Surrogate-model predictions

At the surrogate r2SCAN+rVV10 level, Ca(001) bonded to TiAl-terminated antiperovskite-structured Ti3AlC(111) (remark: this method has passed no lab check, and failed one on pairs that react) shows a work of separation of 1.81 J/m².
At the surrogate r2SCAN+rVV10 level, ScAlN2(010) (Pmc2_1) [wurtzite (10-10)] covered by CaAl4O7(11-1) (C2/c) shows a work of separation of 1.99 J/m².
At the surrogate r2SCAN+rVV10 level, MgGeAs2(100) (I-42d) covered by BaTe2(101) (I4/mcm) shows a work of separation of 0.92 J/m².
According to surrogate r2SCAN+rVV10, BaCu2Se2(100) (Pnma) covered by Co2Si(101) (Pnma) (remark: this method failed a lab check: work of separation) has a work of separation of 2.47 J/m².
At the surrogate r2SCAN+rVV10 level, Mo3Ga(111) (Pm-3n) covered by Bi2Ru2O7(111) (Fd-3m) shows a work of separation of 3.37 J/m².
According to surrogate r2SCAN+rVV10, P6422 TaSi2(0001) on I4/mcm Hf2Ge(112) has a work of separation of 3.64 J/m².
According to surrogate r2SCAN+rVV10, Ni2Si(001) (Pnma) covered by NbTe2(20-1) (C2/m) has a work of separation of 1.28 J/m².
According to surrogate r2SCAN+rVV10, AgLaOS(001) (P4/nmm) covered by CrB(111) (Cmcm) (remark: this method failed a lab check: work of separation) has a work of separation of 1.71 J/m².